Estimated by a model fitted to DFT

We ran surrogate HSE06 on Al on Hf's site next to a vacancy of Hf in monoclinic HfO2 (P21/c) (remark: shallow levels aren't counted) and found that its 0/-1 level relative to the VBM is 1.23 eV.
We ran ML-estimated HSE06 on sodium replacing an aluminum atom next to the aluminum vacancy in θ-Al2O3 (remark: shallow levels aren't counted) and found that its transition level above valence band (0/-1) is 1.28 eV.